the C10H9ClN2O6 (10-1) surface (P-1) (from the bulk band edges) was studied in ML-r2SCAN, where its ionization energy equals 6.16 eV. The (001) surface of SrAl2SiO3P2 (P212121) (from the bulk band edges) was studied in ML-r2SCAN, where its ionization energy equals 4.73 eV. the Ba2AsF7 (001) surface (C2/c) (from the bulk band edges) was studied in ML-r2SCAN, where its ionization energy equals 6.83 eV. Within ML-r2SCAN+rVV10, the C13H20O2 (010) surface (Cc) (from the bulk band edges) is found to have an ionization energy of 5.22 eV. The (100) surface of SiO(SO3) (Pmc21) (from the bulk band edges) was studied in ML-HSE06, where its ionization energy equals 9.21 eV. the AgPdClF6 (100) surface (P42nm) (from the bulk band edges) was studied in ML-r2SCAN, where its ionization energy equals 8.04 eV. The (10-1) surface of BiSb3O6 (P21/m) (from the bulk band edges) was studied in ML-r2SCAN+rVV10, where its ionization energy equals 5.20 eV. Within ML-HSE06, the Sr2Nd2NiSe2O12 (01-12) surface (R-3) (from the bulk band edges) (remark: 4f levels left out) is found to have an ionization energy of 6.48 eV. Within ML-r2SCAN, the BaSi7N10 (-211) surface (P1) (from the bulk band edges) is found to have an ionization energy of 5.88 eV. the C6H5IO (201) surface (P21/c) (from the bulk band edges) was studied in ML-r2SCAN, where its ionization energy equals 5.68 eV. Within ML-HSE06, the BaHg2Hf2O7 (001) surface (Pnma) (from the bulk band edges) is found to have an ionization energy of 6.17 eV. The (10-14) surface of LiH3F4 (R-3c) (from the bulk band edges) was studied in ML-HSE06, where its ionization energy equals 10.83 eV. The (100) surface of BaTi2O5 (Pnma) (from the bulk band edges) was studied in ML-HSE06, where its ionization energy equals 5.77 eV. The (100) surface of LiCoSiO4·H2O (Pna21) (from the bulk band edges) was studied in ML-r2SCAN, where its ionization energy equals 6.10 eV. the Ag2SiS3 (010) surface (Cmc21) (from the bulk band edges) was studied in ML-HSE06, where its ionization energy equals 6.37 eV. The (10-12) surface of PbCaVF6 (P-31c) (from the bulk band edges) was studied in ML-r2SCAN+U, where its ionization energy equals 4.32 eV.